# ML estimates

Within ML-DFT-r2SCAN, tetragonal Au₂TiCa in P4/mmm is found to have an interband ε2 at 0.5 eV of 55.